Calculated results with some random noise added

{"compound": "germanium dioxide (GeO2)", "space_group": "P3_121, No. 152", "system": "Al_i migration, α-quartz, 3+ charge state", "method": "approximate r²SCAN", "migration barrier (along [0 0 1]) [eV]": 1.04}
{"compound": "m-hafnium oxide", "system": "Ti_Hf-Li_i associate", "method": "approximate HSE", "transition level above valence band (0/-1) [eV]": 4.68}
{"compound": "BN", "space_group": "F-43m", "system": "S on N's site next to interstitial H", "method": "approximate HSE", "remark": "S_N–H_i(+2) is lower with its parts further apart", "binding energy (positive if they attract) (S_N(+1) + H_i(+1) → S_N–H_i(+2)) [eV]": -1.65}
{"compound": "HZO (HfZrO4)", "space_group": "Pc, No. 7", "system": "La_Hf-Vac_O associate, an ordered alloy", "method": "approximate HSE", "binding energy (positive if they attract) (La_Hf(0) + v_O(+2) → La_Hf–v_O(+2)) [eV]": 0.81}
{"compound": "gallium oxide (Ga2O3)", "space_group": "C2/m, No. 12", "system": "vacancy-assisted diffusion of substitutional Si on Ga sites, β-phase, 2- charge state", "method": "approximate HSE", "remark": "r2SCAN's barrier changed by +0.40 eV from the smaller supercell to the larger, so it may not be converged in the cell's size", "migration barrier (within the (1 0 0) plane) [eV]": 2.89}
{"compound": "α-quartz silica", "system": "C_O-Hf_Si associate", "method": "approximate HSE", "remark": "C_O–Hf_Si(+4) can rearrange into a lower defect; C_O–Hf_Si(+4) has rearranged away from the named sites; C_O–Hf_Si(+4) may not be converged; the host may rearrange around C_O–Hf_Si(+4)", "binding energy (positive if they attract) (Fermi level at the valence band's top) [eV]": 2.68}
{"compound": "anatase (titanium dioxide)", "system": "Y_Ti-Vac_O associate", "method": "approximate HSE", "remark": "Y_Ti–v_O(+1) is lower with its parts further apart", "binding energy (positive if they attract) (Fermi level at the conduction band's bottom) [eV]": 0.54}
{"compound": "θ-Al2O3", "space_group": "C2/m", "system": "F on O's site next to Ga on Al's site", "method": "approximate HSE", "transition level above valence band (+1/-1) [eV]": 4.83}
{"compound": "m-zirconia", "system": "N_O-Sc_Zr associate", "method": "approximate HSE", "remark": "the host may rearrange around N_O(+3)", "binding energy (positive if they attract) (N_O(+3) + Sc_Zr(-1) → N_O–Sc_Zr(+2)) [eV]": 0.96}
{"compound": "bixbyite In2O3", "space_group": "Ia-3", "system": "W on In's site", "method": "approximate HSE", "remark": "at or just beyond a band edge in HSE06", "transition level above valence band (+3/+2) [eV]": 2.41}
{"compound": "diamond cubic Si", "space_group": "Fd-3m", "system": "B on Si's site next to interstitial Na", "method": "approximate HSE", "binding energy (positive if they attract) (between neutral defects) [eV]": 2.31}
{"compound": "4H-silicon carbide", "system": "As_Si-Vac_Si associate", "method": "approximate HSE", "remark": "As_Si–v_Si(0) can rearrange into a lower defect; As_Si–v_Si can rearrange into a lower defect", "transition level above valence band (0/-1) [eV]": 2.53}
{"compound": "alpha-gallium nitride", "system": "Sc_Ga-N_i associate", "method": "approximate HSE", "transition level above valence band (0/-1) [eV]": 2.66}
{"compound": "β-silicon nitride", "space_group": "P6_3/m, No. 176", "system": "C_N-O_i associate", "method": "approximate HSE", "remark": "the host may rearrange around C_N–O_i(-3); the host may rearrange around O_i(-2)", "binding energy (positive if they attract) (Fermi level at the conduction band's bottom) [eV]": -0.67}
{"compound": "Cu2O", "space_group": "Pn-3m", "system": "Cl on O's site next to Mg on Cu's site", "method": "approximate HSE", "remark": "Cl_O–Mg_Cu(0) can rearrange into a lower defect; Cl_O–Mg_Cu can rearrange into a lower defect", "binding energy (positive if they attract) (between neutral defects) [eV]": 1.53}
{"compound": "cassiterite (tin dioxide)", "system": "Ga_Sn-Zn_Sn associate", "method": "approximate HSE", "remark": "the host may rearrange around Ga_Sn–Zn_Sn(0)", "binding energy (positive if they attract) (between neutral defects) [eV]": 1.2}